Machine-learning estimates, not calculations

alpha-Al2O3 (R-3c), Si on Al's site next to Sn on Al's site; ML-predicted HSE06 (remark: shallow levels aren't counted); ε(0/2-) − Ev 6.89 eV
ferroelectric orthorhombic HfO2, nearest-neighbor Sc_{Hf}–S_{O} pair; ML-estimated HSE06 (remark: shallow levels aren't counted); ε(+/-) − Ev 2.29 eV